Surrogate-model predictions for real and hypothetical materials (not calculations):

We ran ML-r2SCAN+rVV10 on double perovskite Cs2NaHoCl6 and found that its electron band mass is 1.66 m0.

We ran ML-DFT (r2SCAN) on Ir3Sb/Al2O3 (remark: a learned potential made the glass; this method failed a lab check) and found that its effective metal work function is 4.84 eV.

We ran ML-r2SCAN+rVV10 on the Eu–Rb antisite pair in Eu1 Rb1 S2 (#166) (charge: 0) and found that its site-exchange energy for two neighboring atoms is 0.92 eV.

When Cu2AlRhO4 (P-3m1) is calculated with ML-hybrid DFT (HSE06), the estimated VBM–CBM gap is 2.67 eV.

When a-(SiO2)0.78(Y2O3)0.159(B2O3)0.061 is calculated with ML-r2SCAN+rVV10 (remark: a learned potential made the glass), the energy of formation ΔE_f is -3.15 eV atom⁻¹.

When the (11-20) surface of Cu1 S8 Sc4 Y1 (#160) is calculated with ML-r2SCAN+rVV10, the surface energy per unit area is 0.82 J m⁻².

We ran ML-HSE06+SOC on the interface of Al0.5625Ga0.4375As with Al0.5Ga0.5As0.5625P0.4375 on ZnTe(110) (remark: this method failed a lab check) and found that its conduction-band offset (Al0.5Ga0.5As0.5625P0.4375 minus Al0.5625Ga0.4375As) is -0.08 eV.

We ran ML-DFT (r2SCAN) on NiZr/Al2O3 (remark: a learned potential made the glass) and found that its unrelaxed W_sep is 2.96 J m⁻².

When the (110) surface of Br6 Dy1 Li1 Rb2 (#225) (from the bulk band edges) is calculated with ML-hybrid DFT (HSE06) (remark: 4f levels left out), the VBM depth below vacuum is 7.72 eV.

When As8 Be7 Mg5 (#81) is calculated with ML-r2SCAN+rVV10, the hole effective mass is 0.43 m0.

We ran ML-r2SCAN with HSE06 band edges on MoP/InGaAs2(110) (remark: this method failed a lab check) and found that its Schottky barrier Φ_n is -0.11 eV.

We ran ML-GW (G0W0 from r2SCAN) on S1 Se7 Y4 (#1) and found that its estimated VBM–CBM gap is 0.85 eV.

When amorphous Co52Fe38Zr10 is calculated with ML-DFT (r2SCAN) (remark: a learned potential made the glass), the energy of formation ΔE_f is 0.02 eV atom⁻¹.

When the (100) surface of O4 Ti1 Tl4 (#14) is calculated with ML-r2SCAN+rVV10, the VBM depth below vacuum is 5.04 eV.

We ran ML-r2SCAN+rVV10 on Ni(001) on B-ended Ta2B(001) (CuAl2 structure) (remark: this method failed a lab check) and found that its ideal work of separation (W_sep) is 5.20 J m⁻².

We ran ML-r2SCAN+rVV10 with HSE06 band edges on Al on Zr's site in ZrO2 (P-3m1) (remark: further charges may be stable) and found that its (0/1-) CTL above the VBM is 1.29 eV.

We ran ML-DFT (r2SCAN) on ScZrIrPt (F-43m) and found that its shear modulus of elasticity is 32.6 GPa.

We ran ML-DFT (r2SCAN) on CoLu/HfO2, interfacial oxygen 2 nm⁻² (remark: a learned potential made the glass) and found that its unrelaxed W_sep is 3.72 J m⁻².

When the interface of NaNbO3 with LaAl0.25Y0.75O3 on SrSnO3(001) is calculated with an ML model of a dielectric-dependent hybrid+SOC (remark: this method failed a lab check), the conduction-band offset (LaAl0.25Y0.75O3 minus NaNbO3) is 3.41 eV.

When Fm-3m Cu(111) on Pm-3m RuAl(100), fit 3 is calculated with ML-r2SCAN+rVV10 (remark: this method failed a lab check), the separation work is 4.20 J m⁻².

We ran ML-r2SCAN+rVV10 with HSE06 band edges on Tl(0001) on Sr-ended SrHfO3(101) (orthorhombic perovskite structure) and found that its Schottky barrier Φ_n is 2.74 eV.

When cubic SrS(100) on top of tetragonal LaOF(001) is calculated with ML-r2SCAN+rVV10 with HSE06 band edges, the valence-band offset (SrS minus LaOF) is 1.24 eV.

We ran ML-r2SCAN+rVV10 with HSE06 band edges on R-3c Al2O3(0001) on I-42d ZnSnSb2(101) and found that its valence-band offset (Al2O3 minus ZnSnSb2) is -3.38 eV.

When Zn at infinite dilution in A15 W is calculated with ML-DFT (r2SCAN), the enthalpy of solution from the pure element is 0.99 eV.